Estimates, from a fitted model

# ML-estimated CTE [10⁻⁶/K]
CuFe1.8Zn0.2S3 is 9
Al4GeC4 is 7.4
Gd3Tl2FeSe6S is 12
VFe2Pd is 12
PrI3O12 is 20
Ti6AlSiN4 is 10
Co0.42Rh0.58 is 11
LiAlS2 is 9
KZr2LaO6 is 8
Mn2CuO5 is 9
Ti3TlC2 is 9
CaLaTi2BrO9 is 11
IF3 is 35
Lu2Tc2O7 is 7.7
BaZnSiO4 is 10
MgBi2 is 17
Ba0.8Cu0.2LiF2.8O0.1 is 20
Ta1.84Nb0.16Tl4Se11 is 20
Sn4Se9 (Pca21) is 13
TbBr2.95Cl0.05 is 25
ZrC0.1N0.9 is 7.8
Dy2Co12Pt7 is 11
TlCoS2 is 13
Hg2I3 is 37
HfCu2Mn is 13
BaNb4O11 is 7.0
RhZrF7 is 20
NdZnFeO4 is 9
Eu3As6O6N8 is 9
SrAg5P5O16 is 14
PFeMoO7 is 6.2
MoCa2O5 (C2/m) is 12